Calculated results with some random noise added

Crystal; Symmetry; System; Functional; Remark; Result
zinc-blende ZnTe; -; Al_i migration, +3 charge state; approximate r2SCAN meta-GGA; In r2SCAN a form with the displaced host atom further from the guest, or the host further rearranged, lies up to 0.5 eV below the lowest compact form; migration energy (Em) for three-dimensional transport 0.98 eV
GeO2; P42/mnm; La migration by the vacancy mechanism, rutile, on Ge's site, paired with a vacancy of Ge, charge -5; approximate r2SCAN meta-GGA; -; ΔEm ([0 0 1] direction) 2.47 eV
HfO2; P21/c; N migration by the vacancy mechanism, monoclinic, on O's site, paired with a vacancy of O, charge +1; approximate r2SCAN meta-GGA; -; ΔEm ([1 -1 0] direction) 2.41 eV